Machine-learning estimates, not calculations

Q: What does estimated HSE06 hybrid DFT give for Al(Sn)-Mn(Sn) in rutile tin dioxide (P4₂/mnm) (remark: shallow levels aren't counted)?
A: The transition level above valence band (+1/0) is 0.78 eV.

Task: estimate the ML-predicted r2SCAN meta-GGA result for interstitial tantalum (Taᵢ) diffusion in bixbyite indium oxide (Ia-3) (+2 charge state).
Answer: migration barrier 1.84 eV

Task: estimate the surrogate HSE06 hybrid DFT result for Mg(Ti)-Crᵢ in rutile titanium dioxide (remark: shallow levels aren't counted).
Answer: transition level above valence band (-1/-2) 3.23 eV

Task: estimate the estimated r2SCAN meta-GGA result for vacancy-mediated carbon diffusion on the nitrogen sublattice in orthorhombic disilicon dinitride oxide (Cmc2₁) (+2 charge state).
Answer: migration barrier 3.88 eV

Task: estimate the surrogate HSE06 hybrid DFT result for Mg(Al)-Sn(Al) in α-alumina (R-3c) (remark: shallow levels aren't counted).
Answer: transition level below conduction band (+1/0) 7.84 eV

Q: What does surrogate HSE06 hybrid DFT give for Cl(O)-Mo(Ga) in monoclinic gallium oxide (remark: shallow levels aren't counted)?
A: The transition level above valence band (+3/+2) is 1.59 eV.

Task: estimate the ML-HSE06 hybrid DFT result for P(O)-Oᵢ in monoclinic hafnium oxide.
Answer: binding energy (positive if they attract) (P_O(-1) + O_i(-2) → P_O–O_i(-3)) 0.08 eV

Q: What does surrogate HSE06 hybrid DFT give for In on Mo's site next to interstitial F in 2H-MoS2 (P63/mmc) (remark: shallow levels aren't counted)?
A: The transition level below conduction band (-1/-2) is 1.11 eV.

Task: estimate the ML-predicted HSE06 hybrid DFT result for interstitial zirconium (Zrᵢ) diffusion in wurtzite gallium nitride (P6₃mc) (+2 charge state).
Answer: migration barrier 1.89 eV

Task: estimate the ML-HSE06 hybrid DFT result for In(Sc)-In(Sc) in C-type scandium oxide (remark: shallow levels aren't counted).
Answer: transition level above valence band (0/-2) 5.39 eV

Task: estimate the estimated HSE06 hybrid DFT result for Be(In)-N(As) in CuAu-type InGaAs₂ (long-range-ordered alloy).
Answer: binding energy (positive if they attract) (Fermi level at the conduction band's bottom) -0.29 eV

Q: What does ML-r2SCAN meta-GGA give for interstitial cadmium (Cdᵢ) diffusion in rhombohedral lithium tantalate (R3c) (neutral)?
A: The migration barrier is 1.02 eV.

Q: What does estimated HSE06 hybrid DFT give for Si(As)-Ta(Ga) in zinc blende gallium arsenide?
A: The binding energy (positive if they attract) (Si_As(-1) + Ta_Ga(+2) → Si_As–Ta_Ga(+1)) is 0.81 eV.

Q: What does estimated HSE06 hybrid DFT give for Sn(Al)-V(N) in wurtzite aluminum nitride (P6₃mc)?
A: The binding energy (positive if they attract) (Fermi level at mid-gap) is 0.47 eV.

Task: estimate the estimated HSE06 hybrid DFT result for In(Zn)-Liᵢ in wurtzite zinc oxide.
Answer: binding energy (positive if they attract) (Fermi level at mid-gap) -0.49 eV

Task: estimate the ML-estimated r2SCAN meta-GGA result for Sb migration by the interstitial mechanism in GeO2 (P42/mnm) (rutile, charge +5).
Answer: migration barrier 2.12 eV